Estimates for ideal, clean interfaces

ML-predicted r²SCAN+rVV10 gives hexagonal C(0001) deposited on BaTe(100) (remark: this method failed a lab check: work of separation) an interface separation energy of 0.3 J/m2.
ML-predicted r²SCAN+rVV10 predicts that rhombohedral Al2O3(01-12) deposited on RuSi(110) has an interface separation energy of 1.1 J/m2.
ML-predicted r²SCAN+rVV10 gives a Ga(010) coating on PtCoO2(11−20) (delafossite type) (remark: this method has passed no lab check, and failed one on pairs that react) a work of interfacial separation per unit area of 2.5 J/m2.
ML-predicted r²SCAN+rVV10 gives Cmcm DyCl3(010) on P21/c Pb2O3(10-1) an interface separation energy of 0.3 J/m2.
ML-predicted r²SCAN+rVV10 predicts that PtGe(001) deposited on NbIr(101) has an interface separation energy of 3 J/m2.
ML-predicted r²SCAN+rVV10 predicts that P6/mmm CoSn(0001) on P-3m1 TiTe2(0001) has an interface separation energy of 0.9 J/m2.
ML-predicted r²SCAN+rVV10 predicts that YOF(01-12) deposited on BaO2H2(001) has an interface separation energy of 1 J/m2.
ML-predicted r²SCAN+rVV10 predicts that Fm-3m PtIn2(110) on P4/nmm ZrSiS(001) has an interface separation energy of 0.7 J/m2.
ML-predicted r²SCAN+rVV10 gives YGa2(11-20) deposited on PbS(111) (remark: this method failed a lab check: work of separation) an interface separation energy of 1.1 J/m2.
ML-predicted r²SCAN+rVV10 gives LaSn3(110) deposited on RbI(100) (remark: this method failed a lab check: work of separation) an interface separation energy of 0.4 J/m2.
ML-predicted r²SCAN+rVV10 gives TiGe2(111) deposited on AlTi4N3(0001) an interface separation energy of 3.8 J/m2.
ML-predicted r²SCAN+rVV10 gives Ti2AlN(0001) deposited on ZrRh3(100) an interface separation energy of 5.8 J/m2.
ML-predicted r²SCAN+rVV10 predicts that TaB2(0001) deposited on Pd(110) has an interface separation energy of 5.4 J/m2.
ML-predicted r²SCAN+rVV10 gives Pm-3m YPt3(100) on I4/mcm Fe2B(101) an interface separation energy of 4 J/m2.
ML-predicted r²SCAN+rVV10 gives TaO2(100) deposited on Li(110) an interface separation energy of 1.4 J/m2.
ML-predicted r²SCAN+rVV10 predicts that Fe4N(100) deposited on KHoS2(10-11) (remark: this method failed a lab check: work of separation) has an interface separation energy of 1.4 J/m2.
ML-predicted r²SCAN+rVV10 predicts that Au(100) deposited on CsAuCl3(001) (remark: this method failed a lab check: work of separation) has an interface separation energy of 0.3 J/m2.
ML-predicted r²SCAN+rVV10 gives P42/mnm V8N(100) on I41/amd ThCl4(001) (remark: this method failed a lab check: work of separation) an interface separation energy of 1.3 J/m2.
ML-predicted r²SCAN+rVV10 gives Nb2C(100) deposited on NaN3(11-20) (remark: this method failed a lab check: work of separation) an interface separation energy of 1.1 J/m2.
ML-predicted r²SCAN+rVV10 predicts that Nb3S4(10-10) deposited on LaH2(110) has an interface separation energy of 1.6 J/m2.
ML-predicted r²SCAN+rVV10 predicts that P42/mnm V8N(110) on I-43m Pd16S7(110) has an interface separation energy of 5 J/m2.
ML-predicted r²SCAN+rVV10 gives P-4m2 AlGaAs2(100) [zincblende (110)] on Pnma SrSnO3(001) an interface separation energy of 2 J/m2.
ML-predicted r²SCAN+rVV10 gives ThP(100) deposited on Ca(100) an interface separation energy of 1.1 J/m2.
ML-predicted r²SCAN+rVV10 gives SnO2(110) deposited on GaO2H(100) an interface separation energy of 1.2 J/m2.
ML-predicted r²SCAN+rVV10 predicts that P-6m2 ZrTe(10-10) on Pm-3m SrTiO3(100) (remark: this method failed a lab check: work of separation) has an interface separation energy of 0.5 J/m2.
ML-predicted r²SCAN+rVV10 predicts that P6322 Ni3N(0001) on Fm-3m Pd(100) has an interface separation energy of 4 J/m2.
ML-predicted r²SCAN+rVV10 gives a Mg(0001) coating on Ga2O3(010) (β-gallia structure) (remark: this method failed a lab check: a work of adhesion's change between two substrates) a work of interfacial separation per unit area of 2.5 J/m2.
ML-predicted r²SCAN+rVV10 predicts that Tl(0001) on RhSi(001) (FeSi structure) (remark: this method has passed no lab check, and failed one on pairs that react) has a work of interfacial separation per unit area of 1.5 J/m2.
ML-predicted r²SCAN+rVV10 predicts that LaCuO3(01-12) deposited on Co2MnGe(100) has an interface separation energy of 5.1 J/m2.
ML-predicted r²SCAN+rVV10 predicts that Pm-3m ScPt3(100) on Fm-3m Pt(100) has an interface separation energy of 5.6 J/m2.
ML-predicted r²SCAN+rVV10 predicts that KMnF3(100) deposited on SnSe(010) [Cmcm] has an interface separation energy of 0.7 J/m2.
ML-predicted r²SCAN+rVV10 predicts that HoMg(100) deposited on CrB4(101) has an interface separation energy of 3.7 J/m2.